A machine-learned model estimated all of the following values to approximate the stated functional; they are not calculations or measurements. Some random noise has been added.

Estimated hybrid DFT (HSE06) | a vacancy of O next to As on Ti's site in rutile TiO2 (P42/mnm) | association energy (isolated defects minus complex) for neutral pair from neutral constituents | about 0.3 eV
The estimated hybrid DFT (HSE06) functional places the Eb (neutral pair from neutral constituents, > 0 is attractive) for Ba on the Hf site complexed with a vanadium interstitial in hafnon (HfSiO4) at 7.2 eV.
According to estimated hybrid DFT (HSE06), the association energy for neutral pair from neutral constituents (> 0 is attractive) for the Ni–vacancy complex (NiCa–VF) in fluorite CaF2 equals 0.41 eV.
For the first-neighbour pair formed by the Zn adatom and an extra Au atom on the monolayer in WS2 monolayer, estimated hybrid DFT (HSE06) gives the neutral binding energy (referenced to the two isolated neutral defects, positive if pairing is favoured) as 2.6 eV.
If you need the association energy (neutral defects, isolated defects minus complex) for a complex of interstitial sodium and silicon replacing selenium in zinc-blende ZnSe (F-43m), estimated hybrid DFT (HSE06) gives 2.2 eV.
The entry for the (Nb_{In} + Pt_{i}) complex in bixbyite In2O3 records the estimated hybrid DFT (HSE06) association energy for neutral defects (positive means attraction) as about 0.7 eV.
Note on a nearest-neighbor C_Te–Sb_Te pair in ZnTe: E_bind (positive if bound) for neutral defects with estimated hybrid DFT (HSE06) is about 0.0 eV.
For the binding energy (positive if they attract) (between neutral defects) of a vacancy of Zn next to interstitial Hf in InGaZnO4 (P2/m, an ordered alloy), estimated hybrid DFT (HSE06) yields 8.6 eV.
The complex binding energy (neutral pair from neutral constituents, energy released on pairing) that estimated hybrid DFT (HSE06) assigns to an arsenic dopant on a phosphorus site neighboring an interstitial ruthenium atom in ZB InP is 0.0 eV.
Q: What is the estimated hybrid DFT (HSE06) binding energy of the complex (neutral pair from neutral constituents, positive = bound) for a tellurium–tantalum defect pair (Te$_{\mathrm{O}}$–Ta$_{\mathrm{Zr}}$) in baddeleyite (zirconia)? A: -0.4 eV.
